Estimates, from a fitted model

Table. ML-estimated forbidden gap [electronvolts].
Sb2Se2.24S0.76, 1.24
AlB3NSeOCl5, 4.48
In3Li2Si3AsO14, 5.03
Sr2As1.8P0.2Se5, 1.57
Cd0.9Al0.1O (Fm-3m), 2.78
Cu3SbSe4Br, 1.01
Ba1.6378Sr0.0862H2.447Cl, 3.28
monoclinic Al1.92Fe0.08O3 (C2/m, no. 12), 4.77
Cr3VTa2Sr4O16, 2.07
Si0.8SbGe0.2, 0.93
IrYbO3, 1.34
La2ClEuN3, 1.51
Na2Cd3(SO3)4, 4.85
SiS1.88O0.12, 3.90
NbIn6O12 (R-3), 3.56
CoSrSeF, 1.22
tetragonal CuIn0.27Ga0.73S1.5Se0.5 (I-42d, no. 122), 1.93
CeLi3F6, 4.70
ZrAg2Ba2Se5, 1.28
In0.2Cd0.9Sb0.1Te0.8, 1.15
orthorhombic EuLiGeO4 (Ama2, no. 40), 3.53
Zn1.1Ga1.2Fe0.6Ge0.1O4, 2.63
Li0.9Zn0.2Ge1.8Ga0.1N3, 3.66
orthorhombic Ag5PSe4Cl2 (Amm2, no. 38), 2.27
AlZn2SrN3, 2.48
BaNd2Te4 (Pnma), 1.46
monoclinic NaInAs2S6 (P2_1/c, no. 14), 2.22
CuBi(PS3)2, 1.48
V2Pd0.15Cu2.85O8, 1.96
EuAgP4S0.96O11.04, 2.82
GdSc0.95Ga0.05S3, 2.04
K2CdSnS1.2Se2.8, 2.41